Estimated by a model fitted to DFT

compound  symmetry  system  theory  migration barrier [eV]
zinc-blende GaAs  -  F on interstitial sites [+1]  ML-predicted HSE06  1.72
Sc2O3  Ia-3  Mn migration by the interstitial mechanism, bixbyite, charge +2  ML-HSE06  1.68